Estimates, from a fitted model

For each compound: ML-estimated index of refraction; ML-estimated energy gap [eV]
Sr(HCl2)2: 1.64, 7.7
K2Sr2S3O12: 1.56, 7.6
Mn2.43Fe0.47Ca0.036Sr0.084Al1.98Si3O12: 1.81, 3.7
Er2Se1.4782Te0.3695S1.1363Br0.005: 2.74, 1.9
Hf0.11Ti0.89PbO3 (space group P4mm, No. 99): 2.49, 3.7
InH9Y3Br3: 2.07, 3.1
Cs2KCoCl5: 1.59, 3.7
CsLa3TiPt2O9: 2.32, 2.0
LaCr2FeH3Se7: 3.09, 0.9
Ni2O12Rb2Te3: 1.81, 2.5
KNiBr3: 1.85, 2.6
KBC3O8: 1.52, 6.9
Ti0.29Sn0.71O2: 2.16, 3.5
NaGe2BO6: 1.68, 5.2
CaMg3W3F20: 1.43, 2.6
AlAs5O14: 1.73, 4.6